Estimates, from a fitted model

Update: Tl3V2AgSe12 ML-estimated volume per atom is 26.5 Å³/atom.
Update: NaBeInAs2 ML-estimated volume per atom is 20.9 Å³/atom.
Update: TiTl2S3 ML-estimated volume per atom is 24.2 Å³/atom.
Update: Sr2SmTaO6 ML-estimated volume per atom is 14.52 Å³/atom.
Update: LaVS2O8 ML-estimated volume per atom is 12.99 Å³/atom.
Update: Lu2Se2S2O13 ML-estimated volume per atom is 13.70 Å³/atom.
Update: SrCu5P ML-estimated volume per atom is 15.40 Å³/atom.
Update: KTb2AgS4 ML-estimated volume per atom is 24.0 Å³/atom.